Chapter 3 focuses on Tm3Pu3Cu4Te7, with an ML-estimated atomic volume of 26 Å³/atom.